Surrogate-model predictions

ML-estimated r2SCAN+rVV10 run on Ru(0001)–N-terminated Ta₂N(11−21) interface (remark: this method has passed no lab check, and failed one on pairs that react) finished: work of interfacial separation per unit area = 3.67 J/m^2
ML-estimated r2SCAN+rVV10 run on trigonal Sb₂Te(0001) with an orthorhombic V₂B₃(111) overlayer finished: interface separation energy = 1.28 J/m^2
ML-estimated r2SCAN+rVV10 run on cubic BaS(100) with a CsCl-type TiTc(110) overlayer (remark: this method failed a lab check: work of separation) finished: interface separation energy = 1.31 J/m^2
ML-estimated r2SCAN+rVV10 run on R-3m Bi2Te2S(0001) on P312 SrGeTeO6(11-22) finished: interface separation energy = 0.29 J/m^2
ML-estimated r2SCAN+rVV10 run on P63/mmc Sr(10-11) on P63/mmc Nb2GaC(0001) finished: interface separation energy = 1.96 J/m^2
ML-estimated r2SCAN+rVV10 run on B1 LiF(100) with a cubic InAs(100) overlayer finished: interface separation energy = 0.26 J/m^2
ML-estimated r2SCAN+rVV10 run on cubic RbAu(110) with a cubic La₂O₃(110) overlayer finished: interface separation energy = 0.91 J/m^2
ML-estimated r2SCAN+rVV10 run on In(101)–CaTiO₃(100) interface (remark: this method failed a lab check: a work of adhesion's change between two substrates) finished: work of interfacial separation per unit area = 0.61 J/m^2